{"compound": "F-43m GaN(111)B on Pbam Ca2SnO4(010)", "method": "ML-r²SCAN+rVV10 with HSE06 band edges", "valence offset (film less substrate) [eV]": 1.2}
{"compound": "trigonal TiS₂(0001)/trigonal Ag₂BaS₂(101̄1)", "method": "ML-r²SCAN+rVV10 with HSE06 band edges", "valence offset (film less substrate) [eV]": 0.0}
{"compound": "rhombohedral Sb₂Te₃(0001)/orthorhombic Cu₂CdGeS₄(110)", "method": "ML-r²SCAN+rVV10 with HSE06 band edges", "valence offset (film less substrate) [eV]": 0.5}
{"compound": "cubic Ar(111)/rhombohedral MgAl₂Se₄(0001)", "method": "ML-r²SCAN+rVV10 with HSE06 band edges", "valence offset (film less substrate) [eV]": -5.7}